Output of a DFT surrogate for known or invented materials (not simulated directly):

LaAg3 in Pm-3m, (111) surface by ML-DFT (r2SCAN) -> vacuum work function 3.2 eV
film of Re (0001) on Ti2N (111) (anti-rutile structure) by ML-r2SCAN+rVV10 (remark: this method failed a lab check) -> separation work 3.9 J/m2
amorphous Cu71La29 oxide by ML-DFT (r2SCAN) (remark: a learned potential made the glass) -> formation energy per atom -2.1 eV per atom
BaAgBr6 in P-1 by ML-r2SCAN+rVV10 -> electron effective mass 4 m₀